Machine-learned estimates follow: all values approximate what the named method would give, and none is a calculation or measurement. Some random noise has been added.

This section concerns diamond cubic silicon (Fd-3m) containing Cl at an interstitial site attached to a vacancy with four B on neighbouring lattice sites, whose interstitial trapping energy (energy before capture minus energy after, neutral charge states throughout) in estimated HSE is about 4.90 eV.
Result for the Ba_Si–Li_Ge pair in zinc-blende SiGe (ordered alloy), estimated HSE level, complex binding energy (energy cost of separating the pair) for neutral pair from neutral constituents: 3.2 eV.
Going by estimated HSE, the association energy (isolated defects minus complex) for neutral defects for the Na_Ge–O_i pair in zinc-blende SiGe (an ordered alloy) should be 2.3 eV.
For the B_i defect bound to a cluster of one S substituted next to a vacancy in diamond cubic Si (Fd3̄m, #227), estimated HSE gives the interstitial detachment energy (cost of moving the added interstitial far from the cluster, all species neutral) as about 5.6 eV.
The estimated HSE value of the binding energy (neutral defects, energy cost of separating the pair) for interstitial Au next to interstitial N in zincblende Si<sub>0.5</sub>Ge<sub>0.5</sub> (modeled as an ordered alloy) is 1.84 eV.
Estimated HSE incremental interstitial binding energy for a vacancy decorated with four Te on adjacent substitutional sites in diamond cubic Si (Fd-3m) with interstitial Pd attached (remark: all defects neutral): 1.07 eV.
The estimated HSE interstitial-to-cluster binding energy for the Au_i defect added to a vacant site bordered by one Ge in substitutional positions in silicon (remark: all defects neutral) is about 5.7 eV.
Method: estimated HSE; property: binding energy Eb for neutral pair from neutral constituents (positive if bound); structure: the O(i)–Br(Ge) pair in zinc-blende SiGe (alloy with ordered site occupancy); value: 2.4 eV.
The estimated HSE functional places the attachment energy (one extra neutral interstitial joining a neutral cluster, positive if bound) for interstitial Zr held at a vacancy with two Si on neighbouring lattice sites in diamond-cubic Ge (Fd-3m) at 3.2 eV.
Using estimated HSE, we find that the total binding energy (energy released on assembling the neutral cluster from isolated neutral defects) for the vacancy-centred TeAl2V cluster in germanium is 4.0 eV.
The entry for a pair made of an Ag-on-Si substitution and an interstitial W atom in zinc blende Si<sub>0.5</sub>Ge<sub>0.5</sub> (#216, atomically ordered alloy) records the estimated HSE binding energy of the complex (neutral pair from neutral constituents, energy released on pairing) as 1.7 eV.
Estimated HSE predicts the interstitial binding energy (relative to the existing neutral cluster and a distant neutral interstitial, positive if bound) for the Pt_i defect trapped by a dopant-vacancy complex of composition Ga3V in α-Ge to be about 4.16 eV.
Estimated HSE binding energy of the complex (neutral pair from neutral constituents, positive = bound) for the (Mn_i + As_Si) complex in Si (silicon): 0.2 eV.
For the total binding energy (fully separated minus clustered, neutral charge states throughout) of a vacancy with two Al on neighbouring lattice sites in Si, estimated HSE yields 2.8 eV.
For reference, the estimated HSE overall cluster binding energy (all species neutral, positive when more stable than the fully separated parts) for a vacancy whose nearest neighbours include one Bi and two Te in germanium is 6.59 eV.
Note on V_Si-Fe_Si in zinc-blende Si₀.₅Ge₀.₅ (an ordered alloy): pair binding energy (positive = bound) for neutral pair from neutral constituents with estimated HSE is about 0.8 eV.
In the estimated HSE description of Mn on Si's site next to vanadium on Si's site in diamond cubic Si (Fd-3m), the binding energy (positive if they attract) (between neutral defects) is about 2.9 eV.
Property: association energy for neutral defects (energy released on pairing); system: the B_Si-Fe_Ge associate in zinc blende SiGe (F-43m, ordered mixed crystal); estimated HSE value: 0.50 eV.
